These calculated values have been blurred a little, so none is exact

H at an interstitial site paired with N on the O site in rhombohedral perovskite LaAlO₃ was studied in approximate DFT-HSE06, where its transition level above valence band (+5/+4) equals 0.56 eV. Mg on Zn's site next to interstitial F in InGaZnO4 [P2/m] (an ordered alloy) was studied in approximate DFT-HSE06 (remark: Mg_Zn–F_i can rearrange into a lower defect; F_i can rearrange into a lower defect), where its binding energy (positive if they attract) (Mg_Zn(0) + F_i(0) → Mg_Zn–F_i(0)) equals -0.02 eV. Within approximate DFT-HSE06, Si on the B site paired with C on the B site in h-BN [P6₃/mmc] is found to have a transition level above valence band (0/-1) of 4.61 eV. Within approximate DFT-HSE06, Be on the Ga site paired with B on the Ga site in wurtzite GaN is found to have a binding energy (positive if they attract) (B_Ga(0) + Be_Ga(-1) → B_Ga–Be_Ga(-1)) of -0.02 eV. Mg on the Cu site paired with Mg on the Cu site in cuprite (Cu₂O) was studied in approximate DFT-HSE06 (remark: the host may rearrange around Mg_Cu–Mg_Cu(0)), where its binding energy (positive if they attract) (between neutral defects) equals 2.38 eV. Ti on Al's site next to Zr on Al's site in wurtzite AlN [P63mc] was studied in approximate DFT-HSE06, where its binding energy (positive if they attract) (Ti_Al(0) + Zr_Al(0) → Ti_Al–Zr_Al(0)) equals 0.93 eV. Within approximate DFT-HSE06, N on the S site paired with F on the S site in 2H-MoS₂ [P6₃/mmc] is found to have a binding energy (positive if they attract) (Fermi level at the conduction band's bottom) of 0.29 eV. Within approximate DFT-HSE06, Sn on the In site paired with antisite P on the In sublattice in zinc-blende InP is found to have a binding energy (positive if they attract) (Fermi level at mid-gap) of -0.75 eV. Within approximate DFT-HSE06, vanadium diffusing interstitially in β-Ga₂O₃ [C2/m] (+3 charge state, unpaired electrons: 2) (remark: In r2SCAN a form with the displaced host atom further from the guest, or the host further rearranged, lies up to 0.2 eV below the lowest compact form) is found to have a migration barrier (along [0 0 1]) of 0.84 eV. Within approximate DFT-HSE06, C on the O site paired with C on the O site in hafnium zirconium oxide HfZrO₄ [Pc] (ordered alloy) (remark: a level of C_O–C_O may be missing) is found to have a transition level above valence band (0/-2) of 3.87 eV. Within approximate DFT-HSE06, Sb diffusing interstitially in zinc-blende AlAs [F4̄3m] (-1 charge state) (remark: In r2SCAN a form with the displaced host atom further from the guest, or the host further rearranged, lies up to 0.6 eV below the lowest compact form) is found to have a migration barrier (in all three dimensions) of 0.57 eV. Hf on the La site paired with Hf on the La site in hexagonal La₂O₃ was studied in approximate DFT-HSE06, where its binding energy (positive if they attract) (Fermi level at the host's own trapped hole's level) equals -0.36 eV. H at an interstitial site paired with interstitial F in calcium fluoride CaF₂ [Fm3̄m] was studied in approximate DFT-HSE06, where its binding energy (positive if they attract) (between neutral defects) equals 5.58 eV. Within approximate DFT-HSE06, Mn diffusing interstitially in zinc-blende BAs [F4̄3m] (neutral, unpaired electrons: 3) is found to have a migration barrier (in all three dimensions) of 1.97 eV. A Si vacancy paired with P on the C site in 4H-SiC [P6₃mc] was studied in approximate DFT-HSE06 (remark: P_C–v_Si(0) can rearrange into a lower defect; P_C–v_Si(-1) can rearrange into a lower defect; P_C–v_Si can rearrange into a lower defect), where its transition level above valence band (0/-1) equals 2 eV. Within approximate DFT-HSE06, Al on Si's site next to F on O's site in α-quartz SiO2 [P3221] is found to have a binding energy (positive if they attract) (Fermi level at the valence band's top) of 0.8 eV. Si on the Al site paired with N on the O site in alpha-Al₂O₃ [R3̄c] was studied in approximate DFT-HSE06, where its binding energy (positive if they attract) (N_O(-1) + Si_Al(-1) → N_O–Si_Al(-2)) equals 0.1 eV. Within approximate DFT-r2SCAN, Ar migration by the interstitial mechanism in MgO [Fm-3m] (rock-salt, charge 0) is found to have a migration barrier (in all three dimensions) of 0.04 eV. A Be vacancy paired with Li on the Be site in wurtzite BeO was studied in approximate DFT-HSE06 (remark: Li_Be–v_Be can rearrange into a lower defect), where its transition level below conduction band (0/-1) equals 7.97 eV. Within approximate DFT-HSE06, N on Ge's site next to a vacancy of Ge in diamond-cubic Ge [Fd-3m] is found to have a binding energy (positive if they attract) (N_Ge(+1) + v_Ge(-1) → N_Ge–v_Ge(0)) of 1.62 eV. Within approximate DFT-r2SCAN, Zr diffusing interstitially in rhombohedral YOF [R3̄m] (+4 charge state) (remark: In r2SCAN the search met a form with two or more host atoms on other elements' sites, 3.4 eV under the path's top; The lowest form's or the saddle's largest moves, in the smaller cell and then in HSE06, add up to over 0.8 Å, so HSE06's value is less sure) is found to have a migration barrier (within the (0 0 1) plane) of 3.76 eV. Within approximate DFT-HSE06, C on the O site in bixbyite In₂O₃ (remark: at or just beyond a band edge in HSE06) is found to have a transition level above valence band (+2/-1) of 2.87 eV. An O vacancy paired with Zr on the Sc site in cubic Sc₂O₃ was studied in approximate DFT-HSE06, where its transition level above valence band (+1/0) equals 4.56 eV. P diffusing interstitially in α-quartz GeO₂ [P3₁21] (+5 charge state) was studied in approximate DFT-r2SCAN, where its migration barrier (along [0 0 1]) equals 2.44 eV.